Task: estimate the ML-PBEsol result for La3Ir2Si2N3(112) surface (I4/mmm).
Answer: electron work function 3.05 eV

Q: What does ML-r2SCAN give for Pt3Al3Sn2(010) surface (P-1)?
A: The electron work function is 4.50 eV.

Q: What does ML-r2SCAN give for N4AgMgSi4(121) surface (P4/m)?
A: The electron work function is 4.29 eV.

Q: What does ML-r2SCAN give for ZrZnAl2(212) surface (P4/mmm)?
A: The electron work function is 4.06 eV.